Machine-learning estimates, not calculations

| Compound | Theory | Remark | Work of separation [J/m²] |
|---|---|---|---|
| TbZn(100) on a Co2MnGe(100) substrate | surrogate r²SCAN+rVV10 | - | 3.98 |
| Nb(100) on a CuBr(110) substrate | surrogate r²SCAN+rVV10 | this method failed a lab check: work of separation | 2.28 |
| Ru(10-11) on a SrWO4(101) substrate | surrogate r²SCAN+rVV10 | this method failed a lab check: work of separation | 0.83 |
| Al(001)/CrB-type VB(101) stack | surrogate r²SCAN+rVV10 | this method has passed no lab check, and failed one on pairs that react | 3.37 |
| NdCd(110) on a NdSF(001) substrate | surrogate r²SCAN+rVV10 | this method failed a lab check: work of separation | 1.43 |
| Al3Sc(111)/N-terminated ε-Fe2N-type Ta2N(0001) stack | surrogate r²SCAN+rVV10 | this method has passed no lab check, and failed one on pairs that react | 3.08 |
| BaCu4S3(010) on an AgScSe2(10-10) substrate | surrogate r²SCAN+rVV10 | - | 0.51 |
| LaH2(111) on a MgCl2(0001) substrate | surrogate r²SCAN+rVV10 | this method failed a lab check: work of separation | 0.25 |
| Zr2Si(001) on a FeP2(010) substrate | surrogate r²SCAN+rVV10 | this method failed a lab check: work of separation | 3.51 |
| WTe2(001) on a ZnSe2(110) substrate | surrogate r²SCAN+rVV10 | this method failed a lab check: work of separation | 0.32 |
| P63/mmc ScTe(10-13) on P-3m1 Ge2As2Te5(0001) | surrogate r²SCAN+rVV10 | this method failed a lab check: work of separation | 1.57 |
| W2B(211) on a Pt(111) substrate | surrogate r²SCAN+rVV10 | - | 5.38 |
| YSe(100) on a Pd20Te7(01-12) substrate | surrogate r²SCAN+rVV10 | - | 2.2 |
| LaOF(101) on a RbSmS2(0001) substrate | surrogate r²SCAN+rVV10 | - | 0.25 |
| LiGa(110) on a Ti6O(0001) substrate | surrogate r²SCAN+rVV10 | - | 2.68 |
| RuB2(100) on a ZrRh3(111) substrate | surrogate r²SCAN+rVV10 | - | 4.43 |